Compound	Symmetry	System	Method	Result
orthorhombic Mg3RhZn	Pmmn	-	ML-r²SCAN	visible transmittance T_vis at a film thickness of 10 nm 29.8 %
Mg8SiAg8Se12S2	R3	at 300 K	ML-r2SCAN+rVV10	50% quantile of the κL-weighted phonon frequency distribution 25.3 1/cm
orthorhombic La2ScAsO7	Imma	T = 300 K	ML-r²SCAN	isochoric heat capacity per unit volume 2.49 MJ/(m³ K)
triclinic Ga12H12Cu3As8	P-1	-	ML-r2SCAN+rVV10	Poisson's ratio 0.261